Estimates for ideal, clean interfaces

Q: What does estimated r2SCAN+rVV10 give for K2S(110) (Fm-3m) covered by Pd3B(001) (Pnma) (remark: this method failed a lab check: work of separation)?
A: The work of separation is 1.18 J/m².

Task: estimate the estimated r2SCAN+rVV10 result for V2GaC(0001) (P6_3/mmc) covered by Ti3AlC(100) (Pm-3m).
Answer: work of separation 4.61 J/m²

Task: estimate the estimated r2SCAN+rVV10 result for BaTiO3(11-20) (R3m) covered by WC(11-20) (P-6m2) (remark: this method failed a lab check: work of separation).
Answer: work of separation 1.58 J/m²

Task: estimate the estimated r2SCAN+rVV10 result for TaN(100) (Fm-3m) covered by Nb2GaC(0001) (P6_3/mmc).
Answer: work of separation 3.62 J/m²

Task: estimate the estimated r2SCAN+rVV10 result for Co2MnSn(100) (Fm-3m) covered by TiB2(10-12) (P6/mmm).
Answer: work of separation 5 J/m²

Q: What does estimated r2SCAN+rVV10 give for P21/c Ca3WO6(010) on P-43m Cu3NbS4(110)?
A: The work of separation is 1.13 J/m².

Q: What does estimated r2SCAN+rVV10 give for Au2O3(100) (Fdd2) covered by In(101) (I4/mmm) (remark: this method failed a lab check: work of separation)?
A: The work of separation is 3.47 J/m².

Q: What does estimated r2SCAN+rVV10 give for BaCu2Se2(001) (Pnma) covered by RbN3(101) (I4/mcm)?
A: The work of separation is 0.68 J/m².

Q: What does estimated r2SCAN+rVV10 give for SrSb2O6(10-12) (P-31m) covered by CaO(100) (Fm-3m)?
A: The work of separation is 0.91 J/m².

Q: What does estimated r2SCAN+rVV10 give for MgO2H2(0001) (P-3m1) covered by TaIr3(111) (Pm-3m) (remark: this method failed a lab check: work of separation)?
A: The work of separation is 0.53 J/m².

Q: What does estimated r2SCAN+rVV10 give for TbMg(100) (Pm-3m) covered by YSi2(101) (I4_1/amd)?
A: The work of separation is 2.58 J/m².

Q: What does estimated r2SCAN+rVV10 give for CaHCl(001) (P4/nmm) covered by ZrMo2(100) (Fd-3m) (remark: this method failed a lab check: work of separation)?
A: The work of separation is 0.74 J/m².